Surrogate-model predictions

crystal	theory	remark	result
Cu3Au(111)/wolframite-type MgWO4(010)	estimated r2SCAN+rVV10	this method failed a lab check: a work of adhesion's change between two substrates	work of separation (WoS) 0.7 J m⁻²
film of Pm-3m HoMg(110) on Fd-3m Si(110)	estimated r2SCAN+rVV10	this method failed a lab check: work of separation	work of interfacial separation 3.1 J m⁻²